These calculated values have been blurred a little, so none is exact.

Next is the Si0.5Ge0.5/Si(111) heterostructure with an interfacial Ge or Si atom replaced by Te (1.95×10¹⁴ per cm²) (remark: the alloy is an ordered stand-in), where approximate DFT-HSE06 puts the ΔE for impurity transfer (bulk Si → bulk Si0.5Ge0.5) at 0.03 eV.
Turning to Se in place of Ge or Si at the interface of Ge on Si(110) (1.59×10¹⁴ per cm²), the approximate DFT-HSE06 partitioning energy (bulk Ge minus bulk Si) amounts to -0.16 eV.
For a system consisting of substitutional Sb on Ge or Si sites at the Ge/Si(110) interface (1.59×10¹⁴ per cm²), the approximate DFT-HSE06 partitioning energy (bulk Ge minus bulk Si) is 0.05 eV.
Method: approximate DFT-HSE06; property: ΔE for impurity transfer (bulk Si → bulk Si0.5Ge0.5); structure: H as an interstitial at the interface of Si0.5Ge0.5 on Si(110) (1.19×10¹⁴ per cm²) (remark: the alloy is an ordered stand-in); value: 0.04 eV.
